Estimates, from a fitted model

For each compound: ML-estimated enthalpy of formation from the elements [eV per atom]; ML-estimated thermal conductivity [W/m·K]; ML-estimated bulk modulus [GPa]; ML-estimated Hill shear modulus [GPa]; ML-estimated Young's modulus [gigapascals]
Ba5TaN5 | -1.02, 1.27, 58, 23, 60
AgCAsO | -0.16, 1.81, 16.4, 8, 21
Na3Sc10Cu6Te6Se12 | -1.33, 1.31, 54, 27, 69
RhBr3 | -0.59, 1.96, 23.5, 13, 35
Yb2CaSb6Pd15 | -0.71, 9.1, 124, 29, 80
NaSr9TlP6S25 | -1.37, 0.79, 36.5, 17, 43
Tl2SeI4 | -0.35, 0.312, 12.7, 5.9, 15
Sr5Ni3Ag3N3O14 | -1.53, 1.47, 82, 31, 80
CaCo2Bi | -0.21, 11.4, 73, 36, 90
CsNa2 | 0.01, 20.1, 3.92, 1.6, 3.9
Br6K2Pb | -1.28, 0.478, 13.7, 5.9, 15
Pr7Sr3 | -0.03, 6.0, 20.3, 11, 28
Y2C2O2 (C2/m) | -2.34, 7.2, 116, 40, 110
Ho2Pt2Pb2O9 | -1.92, 2.21, 124, 52, 130
CoS0.2225Se0.6675 | -0.38, 2.67, 89, 45, 120
Tb2Ni2O5 | -2.67, 3.25, 164, 74, 190